Calculated results with some random noise added

At the approximate HSE06 level, Si on Hf's site next to a vacancy of O in monoclinic HfO2 (P21/c) (remark: some electrons of Si_Hf–v_O(-4) may be the host's own; some electrons of Si_Hf(-2) may be the host's own) shows a binding energy (positive if they attract) (Si_Hf(-2) + v_O(-2) → Si_Hf–v_O(-4)) of 0.85 eV.